{"formula": "junction between lanthanum gallate and silver niobate on La₀.₅Y₀.₅Al₀.₂₅Lu₀.₇₅O₃(001)", "xc": "an ML model of a dielectric-dependent hybrid + SOC", "remark": "this method failed a lab check", "conduction band offset Ec(AgNbO₃) − Ec(LaGaO₃) [eV]": -2.39}
{"formula": "trigonal Li₂PbSiO₄ (101̄2)", "sg": "P3₁21, No. 152", "case": "from the bulk band edges", "xc": "ML-r2SCAN", "ionization potential (IP) [eV]": 6.06}
{"formula": "orthorhombic Ca₄SiSe₂", "sg": "Cmcm, No. 63", "case": "neutral vacancy on the selenium sublattice, under selenium-rich conditions", "xc": "ML-r2SCAN", "ΔEf [eV]": 4.80}
{"formula": "rhombohedral LiAlSiO₄", "sg": "R3, No. 146", "xc": "ML-r2SCAN", "total (electronic + ionic) dielectric constant": 5.18}
{"formula": "amorphous Si₀.₈₃Nb₀.₁₇O₀.₅₉N", "xc": "ML-r2SCAN+rVV10", "remark": "a learned potential made the glass", "energy of formation ΔEf [eV per atom]": -1.68}
{"formula": "R-3m RbPrSe2(0001) on P63mc ZnO(10-10), fit 2", "xc": "ML-r2SCAN+rVV10 with HSE06 band edges", "remark": "4f levels left out", "valence band offset Ev(RbPrSe₂) − Ev(ZnO) [eV]": 2.64}
{"formula": "orthorhombic Cs₂NaInAs₂ (010)", "sg": "Ibam, No. 72", "case": "from the bulk band edges", "xc": "ML-r2SCAN", "ionization potential (IP) [eV]": 1.87}
{"formula": "tetragonal HfNi₂B₂ (001)", "sg": "I4/mmm, No. 139", "xc": "ML-r2SCAN", "surface energy [J m-2]": 2.85}
{"formula": "a-HfO₂–Mg₃Sn interface, with 4.5 O/nm² at the interface", "xc": "ML-r2SCAN", "remark": "a learned potential made the glass", "ideal work of separation with unrelaxed surfaces [J m-2]": 3.33}
{"formula": "AgZnGaTe3", "sg": "Cm", "case": "Ga on Zn's site", "xc": "ML-r2SCAN+rVV10 with HSE06 band edges", "remark": "further charges may be stable", "(0/+) level relative to the valence band maximum [eV]": 0.95}
{"formula": "amorphous Si48Ge26Hf26 oxide", "xc": "ML-r2SCAN+rVV10", "remark": "a learned potential made the glass", "E [GPa]": 68}
{"formula": "amorphous ZnO–MgO–WO₃–In₂O₃ (48 mol% ZnO, 33.7 mol% MgO, 16.3 mol% WO₃, 2 mol% In₂O₃)", "xc": "ML-r2SCAN+rVV10", "remark": "a learned potential made the glass", "energy of formation ΔEf [eV per atom]": -2.16}
{"formula": "tetragonal Cs₂ZnI₄", "sg": "I4/m, No. 87", "xc": "ML-r2SCAN", "formation enthalpy [eV per atom]": -1.36}
{"formula": "Fm3̄m sodium iodide (100) with a Pnnm platinum digermanide (110) overlayer", "xc": "ML-r2SCAN+rVV10 with HSE06 band edges", "remark": "this method failed a lab check", "φBn [eV]": 2.32}
{"formula": "orthorhombic TiSiTe₄", "sg": "Cmc2₁, No. 36", "case": "Si_Ti + Ti_Si antisite pair, charge: 0", "xc": "ML-r2SCAN+rVV10", "close anti-site pair energy [eV]": 1.39}
{"formula": "Tl(0001) on ZnF2(110) (rutile structure)", "xc": "ML-r2SCAN+rVV10 with HSE06 band edges", "φBn [eV]": 0.62}
{"formula": "tetragonal SrMnNiGe₂", "sg": "I4̄m2, No. 119", "xc": "ML-r2SCAN", "estimated VBM–CBM gap [eV]": 0.00}
{"formula": "orthorhombic ZrNbSi₂", "sg": "Pmn2₁, No. 31", "xc": "ML-r2SCAN", "estimated VBM–CBM gap [eV]": 0.00}
{"formula": "monoclinic CuNb(PO₄)₂", "sg": "P2₁/m, No. 11", "xc": "ML-r2SCAN0", "formation enthalpy [eV per atom]": -2.32}
{"formula": "ML zirconium nitride chloride/titanium nitride (110) interface", "xc": "ML-r2SCAN+rVV10 with HSE06 band edges", "remark": "this method failed a lab check", "φBn [eV]": -0.17}
{"formula": "orthorhombic Ba₅Zn₂Ga₃Pt₂", "sg": "Pmm2, No. 25", "xc": "ML-r2SCAN", "estimated VBM–CBM gap [eV]": 0.00}
{"formula": "Al0.8125Ga0.1875P/Al0.3125Ga0.6875P on GaP(110)", "xc": "ML-HSE06 + SOC", "remark": "this method failed a lab check", "conduction band offset Ec(Al₀.₃₁₂₅Ga₀.₆₈₇₅P) − Ec(Al₀.₈₁₂₅Ga₀.₁₈₇₅P) [eV]": 0.31}
{"formula": "SrLu2S4", "sg": "Pnma", "case": "(100) surface", "xc": "ML-r2SCAN", "ionization potential (IP) [eV]": 4.88}
{"formula": "cubic Co₂MoSi", "sg": "Fm3̄m, No. 225", "xc": "ML-r2SCAN", "Drude plasma frequency [eV]": 3.79}